Surrogate-model predictions

crystal  functional  remark  work of separation [J/m²]
cubic aluminum phosphide (110) on an orthorhombic ScAlN$_{2}$(110) [wurtzite (10-10)] substrate  ML-predicted r2SCAN+rVV10  -  1.43
cubic lead selenide (110) on a cubic potassium chloride (110) substrate  ML-predicted r2SCAN+rVV10  -  0.62
hexagonal molybdenum phosphide (10$\bar{1}$1) on a rhombohedral neodymium aluminate (10$\bar{1}$4) substrate  ML-predicted r2SCAN+rVV10  this method failed a lab check: work of separation  1.54
β-gallia-type gallium oxide (100) covered by Cu$_{3}$Au(111)  ML-predicted r2SCAN+rVV10  this method failed a lab check: a work of adhesion's change between two substrates  0.75
cubic BaMoO$_{3}$(100) on an orthorhombic barium magnesium fluoride (010) substrate  ML-predicted r2SCAN+rVV10  this method failed a lab check: work of separation  1.12
tin dioxide (101) covered by cobalt(0001)  ML-predicted r2SCAN+rVV10  this method failed a lab check: a work of adhesion's change between two substrates  2.33
cubic barium telluride (100) on a tetragonal Na$_{2}$HgO$_{2}$(001) substrate  ML-predicted r2SCAN+rVV10  -  0.49
cubic PrCd(110) on a tetragonal cobalt distannide (100) substrate  ML-predicted r2SCAN+rVV10  -  1.87
cubic nickel(100) on a hexagonal cobalt(0001) substrate  ML-predicted r2SCAN+rVV10  -  4.33
Fm-3m Co2FeGa(100) on Fd-3m LaMg2(100)  ML-predicted r2SCAN+rVV10  -  3.01
cubic sodium chloride (100) on a cubic manganese selenide (100) substrate  ML-predicted r2SCAN+rVV10  -  0.68
P-3m1 Zr5Te6(10-10) on Pm-3m LaPb3(111)  ML-predicted r2SCAN+rVV10  -  0.97
titanium disilicide (111) (Fddd) on a tetragonal PdHg(101) substrate  ML-predicted r2SCAN+rVV10  -  2.09
tetragonal thulium oxyiodide (001) on a cubic copper(I) chloride (110) substrate  ML-predicted r2SCAN+rVV10  -  0.22
hexagonal yttrium diboride (11$\bar{2}$0) on a cubic SrTl(110) substrate  ML-predicted r2SCAN+rVV10  -  2.06
P21/m Ir4Si5(10-1) on Fd-3m C(110)  ML-predicted r2SCAN+rVV10  this method failed a lab check: work of separation  3.73
BaO-terminated barium titanate (001) covered by iridium(001)  ML-predicted r2SCAN+rVV10  this method failed a lab check: a work of adhesion's change between two substrates  1.05
cubic lutetium monosulfide (100) on a tetragonal AgLaOS(001) substrate  ML-predicted r2SCAN+rVV10  this method failed a lab check: work of separation  1.45
P-3m1 Ta2C(01-11) on Pm-3m ScRh3(111)  ML-predicted r2SCAN+rVV10  -  4.24
tetragonal trinickel phosphide (110) on an orthorhombic scandium monosilicide (111) substrate  ML-predicted r2SCAN+rVV10  -  2.67
Be(0001) on YVO4(100) (zircon structure)  ML-predicted r2SCAN+rVV10  this method failed a lab check: a work of adhesion's change between two substrates  0.7
cubic HfRu(100) on a tetragonal CdZnTe$_{2}$(100) [zincblende (110)] substrate  ML-predicted r2SCAN+rVV10  this method failed a lab check: work of separation  2.18
trigonal magnesium bromide (0001) on a monoclinic lanthanum niobate (22$\bar{1}$) substrate  ML-predicted r2SCAN+rVV10  -  0.5
TiSi-terminated pentatitanium trisilicide (10$\bar{1}$1) covered by cadmium(0001)  ML-predicted r2SCAN+rVV10  this method has passed no lab check, and failed one on pairs that react  2.02